Surrogate-model predictions

We ran ML-estimated r2SCAN+rVV10 on P-6m2 MoC(11-20) on P4/mmm BaNb4O6(001) and found that its work of separation is 1.9 J/m². We ran ML-estimated r2SCAN+rVV10 on the CrB-type TaB (010)/wurtz-kesterite Ag₂ZnSiS₄ (010) interface (remark: this method failed a lab check: work of separation) and found that its work of separation is 2.5 J/m². When P4/mmm MnPt(001) on I41/amd Sn(100) is calculated with ML-estimated r2SCAN+rVV10, the work of separation is 2.8 J/m². We ran ML-estimated r2SCAN+rVV10 on the 413 MAX phase AlTi₄N₃ (0001)/orthorhombic SrCaSn (100) interface (remark: this method failed a lab check: work of separation) and found that its work of separation is 1.5 J/m². We ran ML-estimated r2SCAN+rVV10 on the hexagonal BaAg₅ (101̄0)/L12 CuAu₃ (100) interface and found that its work of separation is 2.1 J/m². We ran ML-estimated r2SCAN+rVV10 on the oP₁₀-CrB₄ (101)/tetragonal NbP (001) interface and found that its work of separation is 4.6 J/m². We ran ML-estimated r2SCAN+rVV10 on P-6m2 MoP(10-11) on P42/mnm IrO2(100) and found that its work of separation is 3.6 J/m². When Zn(0001) on InTaO4(−111) (wolframite structure) is calculated with ML-estimated r2SCAN+rVV10 (remark: this method failed a lab check: a work of adhesion's change between two substrates), the work of separation is 0.7 J/m². We ran ML-estimated r2SCAN+rVV10 on the bcc Cr (100)/orthorhombic ScGe (111) interface and found that its work of separation is 2.2 J/m². When a Be (0001)/Li₃PO₄ (010) (lithiophosphate type) stack is calculated with ML-estimated r2SCAN+rVV10 (remark: this method failed a lab check: a work of adhesion's change between two substrates), the work of separation is 0.7 J/m². When the hexagonal Sc₂O₂S (0001)/rhombohedral NaBiO₃ (0001) interface is calculated with ML-estimated r2SCAN+rVV10, the work of separation is 0.6 J/m². When P63/mmc Ru(0001) on R-3m Cs2O(0001) is calculated with ML-estimated r2SCAN+rVV10 (remark: this method failed a lab check: work of separation), the work of separation is 0.7 J/m². When the hexagonal LiPd (101̄0)/tetragonal Pd₄S (110) interface is calculated with ML-estimated r2SCAN+rVV10, the work of separation is 3 J/m². We ran ML-estimated r2SCAN+rVV10 on the β-W (100)/cubic RbBr (100) interface (remark: this method failed a lab check: work of separation) and found that its work of separation is 0.9 J/m². When the tetragonal Zr₉S₂ (001)/tetragonal Ca₂ZnN₂ (001) interface is calculated with ML-estimated r2SCAN+rVV10 (remark: this method failed a lab check: work of separation), the work of separation is 2 J/m². When the hexagonal Re (0001)/hexagonal NdGa₂ (0001) interface is calculated with ML-estimated r2SCAN+rVV10, the work of separation is 3.6 J/m².